Estimates, from a fitted model

# ML-estimated transverse acoustic velocity [km/sec]; ML-estimated Debye θ [K]; ML-estimated fusion temperature [kelvin]
Co₃Sb₂ [P4/mbm, No. 127] = 2.63 317 1276
Li₂LaF₅ = 2.76 407 1116
Mg₂Si₀.₆₇₁₅Ge₀.₁₁₈₅Sn₀.₂Sb₀.₀₁ = 4.14 490 1281
Ga₂CS = 3.74 468 1559
BeSnSb2 = 2.39 275 929
Rb2MgCl4 = 2.02 222 857
NaCdP = 2.45 287 1144
Sc3FeBr12 = 1.56 153 746
Cr₃AsS₂ [Immm, No. 71] = 2.98 349 1501
YbFeSb [F-43m, No. 216] = 2.10 228 1548
LuOSeZn = 2.26 252 1743
Al₃AsSe₃ = 2.56 287 1499
Ce₆Cd₂₃Hg = 1.68 179 1078
K₀.₀₄Cs₀.₉₆Cl [Pm-3m, No. 221] = 1.58 171 890
BaMg₂As₂ = 2.90 318 1770
Ga₂C₆O₁₅ = 2.17 277 568
ZrMnSb₂Ni₂ = 2.60 300 1398
La3In4Ag3 = 1.72 189 1275
HfCoAs = 2.83 374 1954
Ba0.42Ni4Sb6.12Sn5.88 = 2.45 271 1040
Sm₂Sr₃Ir₃O₁₂ = 2.59 358 1844
RbDyZnTe₃ [Cmcm, No. 63] = 1.59 157 1364
Zr₅Al₁.₆₃Si₁.₃₇ = 3.52 385 2046
K₈Zn₁₅.₂₈Cu₂.₇₂Sb₂₈ = 1.92 208 859
Hf₂Co = 1.61 210 1540
Ti₂RuC [P6₃/mmc, No. 194] = 3.87 512 2095
Ca₃Ga₂P₄ [C2/c, No. 15] = 3.39 370 1548
Si₀.₉₈Ge₀.₀₂C₁.₀₁₇B₀.₀₁₅ = 7.5 1070 2607
Na₀.₇Sr₂.₃CdSb₂ = 2.12 211 1298
CoBiTeO = 1.76 183 1096
Cu₀.₂₆Ag₀.₇₄InTe₂ = 1.60 168 1002
Mg₂Fe = 3.09 390 1050